# Output of a DFT surrogate for possibly hypothetical materials (not calculations)

When B in Ni at 650 K is calculated with ML-DFT (r2SCAN), the free energy of segregation to grain boundaries is -1.61 eV.
When the MgTe (10-10) (P6_3mc)/SnTe (100) (Fm-3m) heterointerface is calculated with ML-r²SCAN+rVV10 with HSE06 band edges, the valence offset (film less substrate) is -1.46 eV.
When melt-quenched amorphous 74.2SiO2-22K2O-3.8Al2O3 (mol%) is calculated with ML-DFT (r2SCAN) (remark: a learned potential made the glass), the static dielectric constant is 5.80.
When Ni2KSb2 (P4/nmm, No. 129) is calculated with ML-r²SCAN+rVV10, the estimated band gap is 0.00 eV.
When the NbO/CdS (10-10) interface is calculated with ML-r²SCAN with HSE06 band edges (remark: this method failed a lab check), the electron barrier is 0.23 eV.
When CuThInTe3 (Cm) is calculated with ML-r²SCAN+rVV10, the hole mass is 0.66 m_e.
When C2H6N4NaO4Nb (P-1, No. 2) is calculated with ML-r²SCAN+rVV10, the energy of formation is -0.96 eV/atom.
When Rh3Se8 on Si(111), with segregated Hf is calculated with ML-r²SCAN with HSE06 band edges (remark: this method failed a lab check), the electron barrier is 0.23 eV.